Estimates from a network trained on simulations for materials that may not exist (not calculations):

| Formula | Space group | System | Theory | Remark | Result |
|---|---|---|---|---|---|
| LiCaAl4Zn3InS12 | P1 | - | ML-r2SCAN, averaged at 300 K, over all directions | - | direction-averaged hole mass 2.7 mₑ |
| Cd(0001) on YOF(0001) (rhombohedral oxyfluoride type) | - | - | ML-r2SCAN+rVV10 | this method failed a lab check | separation work 0.4 J m⁻² |
| La2Ir3ZnP4 | P-4m2 | - | ML-r2SCAN | - | electron-phonon resistivity at 300 K 46 μΩ·cm |
| Sr$_6$InSn$_6$Pt | Pca2$_1$ | - | ML-r2SCAN | - | G-modulus 23 GPa |
| CoTaO4 (cobalt tantalum oxide) | C2/m, no. 12 | (010) surface plane | ML-r2SCAN+U | - | surface energy 1.5 J m⁻² |
| Ti$_2$Ni$_2$AlSb | I$\bar{4}$2d | - | ML-HSE06 | - | predicted energy band gap 0.8 eV |
| Cs2Ti3NpO12 | R-3m | - | ML-r2SCAN | - | predicted energy band gap 0.6 eV |
| germanium ditelluride (GeTe$_2$) | P$\bar{3}$m1 | (0001) slab | ML-rev-vdW-DF2 | - | work function 5.1 eV |